# Neural-network predictions (not calculations)

compound	space group	case	theory	remark	result
CdKScTe3	Cmcm, no. 63	-	ML-r2SCAN+rVV10	-	bulk modulus 25.1 GPa
Al0.1875Ga0.8125P0.875Sb0.125/In0.0625Al0.4375Ga0.5As heterostructure, pseudomorphic on GaAs(001)	-	-	ML-HSE06 + spin-orbit coupling	this method failed a lab check	hole barrier from the first layer into the second 0.06 eV
BiCl4F2Tl	P-1, no. 2	-	ML-r2SCAN+rVV10	-	predicted band gap 2.27 eV
Na3Te4V(100) surface	P-43m, no. 215	-	ML-r2SCAN+rVV10	-	surface energy 0.23 J/m2
Pnma LaYO3(001) on F-43m AgI(110)	-	-	ML-r2SCAN+rVV10 with HSE06 band edges	-	valence offset (film less substrate) -0.70 eV
Ca5Si3/SiGe(110) interface	-	-	ML-r2SCAN with HSE06 band edges	this method failed a lab check	electron barrier 0.75 eV
SrRhN	P42/mmc	-	ML-r²SCAN	-	predicted band gap 0.00 eV
Pa-3 PdSb2(111) on P-31c Ti3O(0001)	-	-	ML-r2SCAN+rVV10	this method failed a lab check	work of separation 3.43 J/m²
CoCuRh2Si2	R3, no. 146	-	ML-r²SCAN	-	predicted band gap 0.00 eV
Fd-3m YRh2(110) on P63/mmc WSe2(0001)	-	-	ML-r2SCAN+rVV10 with HSE06 band edges	this method failed a lab check	electron barrier 0.53 eV
Ca4CrO8Ta	Cmmm, no. 65	at 300 K	ML-r2SCAN+U	-	isotopically pure lattice thermal conductivity 3.3 W/(m K)
GaP/GaAs1−xPx (x = 0.6875) heterostructure, pseudomorphic on In0.375Al0.625As(001)	-	-	ML-HSE06 + spin-orbit coupling	this method failed a lab check	electron barrier from the first layer into the second 0.13 eV
InLi(100) surface	Fd-3m, no. 227	-	ML-r²SCAN	-	surface energy 0.60 J/m2
YAu/GaN(10-10) interface	-	-	ML-r2SCAN with HSE06 band edges	this method failed a lab check	electron barrier 0.84 eV
SrAl2Sb2O7	R32	H on O's site, in the growth that favours it most	ML-r2SCAN with HSE06 band edges	further charges may be stable	formation energy with Fermi level in mid gap 1.66 eV
Al3Hf2Ru	P6_3/mmc, no. 194	-	ML-r²SCAN	-	shear modulus 98 GPa
AlMnSi	I4mm, no. 107	Cr replacing Si (Cr(Si)), in the growth that favours it most	ML-r2SCAN with HSE06 band edges	further charges may be stable	formation energy with Fermi level in mid gap 1.73 eV
CoGe2Pr(110) surface	Cmcm, no. 63	-	ML-r²SCAN	-	work function 3.13 eV
amorphous SiO2/HfO2 interface modified by an oxide layer of 50 at.% Nb and 50 at.% Tb on a cation basis	-	-	ML-r²SCAN	a learned potential made the glass; this method failed a lab check; the HfO2 is largely crystalline	threshold shift -0.189 V
LaPd5/ZnSe(001) interface	-	-	ML-r2SCAN with HSE06 band edges	this method failed a lab check	electron barrier 0.94 eV
amorphous Al2Sr2O5 on GaN	-	-	ML-r2SCAN with hybrid band edges	a learned potential made the glass; this method failed a lab check	electron barrier 1.96 eV
BeHg7S16Sr8	P-1, no. 2	-	ML-r²SCAN	-	hole mass 3.07 m_e
Al2CuSiTe6	P3, no. 143	-	ML-r2SCAN+rVV10	-	predicted band gap 0.00 eV
Ba3O12Sc2SrTa2	P4_2/mcm, no. 132	-	ML-r²SCAN	-	static permittivity 45.7